# Approximate values from a learned model for real and hypothetical materials (not simulated directly)

Q: What does ML-r²SCAN give for Ga5Fe3Sn2Pd2Pt2 [F-43m]?
A: The reflectance at 550 nm is 55 %.

Q: What does ML-r2SCAN+rVV10 give for a V_H× center in Zn20H24PtN18O8 [P-1] (H-rich chemical potentials)?
A: The change in total magnetization is 1.0 μ_B.

Task: estimate the ML-r2SCAN+rVV10 result for Rb8HfS4 (rubidium hafnium sulfide) [F-43m].
Answer: formation enthalpy with spin-orbit coupling -1.1 eV/atom

Q: What does ML-r2SCAN+SOC give for Cs3As2Cl9 [Pnma]?
A: The bandgap (r2SCAN, SOC included) is 2.7 eV.